Surrogate-model predictions

ML-estimated r2SCAN+rVV10 gives a tetragonal CoPt(001)/orthorhombic ScGe(111) stack a work of separation of 3.8 J/m^2. ML-estimated r2SCAN+rVV10 predicts that a hexagonal Zr(10-10)/hexagonal Ni3N(0001) stack has a work of separation of 5.7 J/m^2. ML-estimated r2SCAN+rVV10 predicts that Fm-3m NiSi2(110) on Fm-3m K2S(110) (remark: this method failed a lab check: work of separation) has a work of separation of 0.8 J/m^2. ML-estimated r2SCAN+rVV10 gives a tetragonal Na4OI2(001)/tetragonal SnO2(110) stack a work of separation of 0.5 J/m^2. ML-estimated r2SCAN+rVV10 gives Fm-3m Al(100) on P4/nmm SmSF(001) (remark: this method failed a lab check: work of separation) a work of separation of 1 J/m^2. ML-estimated r2SCAN+rVV10 gives Re(0001) bonded to SiO2(110) (rutile structure) (remark: this method failed a lab check: a work of adhesion's change between two substrates) a work of separation of 1.2 J/m^2. ML-estimated r2SCAN+rVV10 predicts that Hf(0001) bonded to Ni2B(101) (CuAl2 structure) (remark: this method has passed no lab check, and failed one on pairs that react) has a work of separation of 4.9 J/m^2. ML-estimated r2SCAN+rVV10 predicts that a monoclinic Cu2SiSe3(010)/trigonal AgScSe2(10-10) stack has a work of separation of 0.4 J/m^2. ML-estimated r2SCAN+rVV10 predicts that a cubic PrCd(100)/cubic SrTl(100) stack has a work of separation of 1.7 J/m^2. ML-estimated r2SCAN+rVV10 gives a cubic Mg2Ge(111)/trigonal SnSe2(0001) stack a work of separation of 0.7 J/m^2. ML-estimated r2SCAN+rVV10 predicts that a cubic LaPt2(111)/cubic AlAs(110) stack (remark: this method failed a lab check: work of separation) has a work of separation of 1.9 J/m^2. ML-estimated r2SCAN+rVV10 predicts that a tetragonal PbF4(001)/tetragonal Cu2CdGeTe4(001) stack has a work of separation of 1.4 J/m^2.